Compound	Method	Remark	Result
SrHf$_{x}$Ge$_{1-x}$O$_{3}$ (x = 0.75)/potassium niobate heterojunction, strained to SrZr$_{0.75}$Sn$_{0.25}$O$_{3}$ (001)	an ML model of a dielectric-dependent hybrid + SOC	this method failed a lab check	band offset CBM(KNbO$_{3}$) − CBM(SrHf$_{0.75}$Ge$_{0.25}$O$_{3}$) -3.13 eV
YAl$_{x}$Lu$_{1-x}$O$_{3}$ (x = 0.25)/sodium antimonate heterojunction, strained to KTa$_{0.5}$Sb$_{0.5}$O$_{3}$ (001)	an ML model of a dielectric-dependent hybrid + SOC	this method failed a lab check	band offset CBM(NaSbO$_{3}$) − CBM(YAl$_{0.25}$Lu$_{0.75}$O$_{3}$) -4.04 eV
β-Al$_{1.5}$In$_{0.25}$Ga$_{0.25}$O$_{3}$/β-(Al$_{x}$Ga$_{1-x}$)$_{2}$O$_{3}$ (x = 0.625) heterojunction, strained to β-Ga$_{2}$O$_{3}$ ($\bar{2}$01)	an ML model of a dielectric-dependent hybrid + SOC	this method failed a lab check	band offset CBM(β-Al$_{1.25}$Ga$_{0.75}$O$_{3}$) − CBM(β-Al$_{1.5}$In$_{0.25}$Ga$_{0.25}$O$_{3}$) 0.00 eV
β-(Al$_{x}$Ga$_{1-x}$)$_{2}$O$_{3}$ (x = 0.375)/β-(Al$_{x}$Ga$_{1-x}$)$_{2}$O$_{3}$ (x = 0.75) heterojunction, strained to β-Ga$_{2}$O$_{3}$ (010)	an ML model of a dielectric-dependent hybrid + SOC	this method failed a lab check	band offset CBM(β-Al$_{1.5}$Ga$_{0.5}$O$_{3}$) − CBM(β-Al$_{0.75}$Ga$_{1.25}$O$_{3}$) 0.69 eV